Rough figures, taken from calculations and perturbed at random

We ran approximate HSE06 on the Ti-on-Hf substitution with Si occupying one Hf site as its nearest neighbour in monoclinic HfO2 and found that its thermodynamic charge transition level (0/-1) from the valence band is 3.83 eV.